Output of a DFT surrogate for known or invented materials:

strontium calcium magnesium chloride (SrCaMgCl6) (space group P-31c); ML-r²SCAN+rVV10; hole mass 4 m_e
C16H12Cl4N2O2 (space group P2_1/c); ML-r²SCAN+rVV10; hole mass 7 m_e
Y4Si3S12 (space group R3c); ML-r²SCAN; hole mass 3.0 m_e
Mn2SICl (space group Pmmm); ML-r²SCAN+rVV10; hole mass 0.9 m_e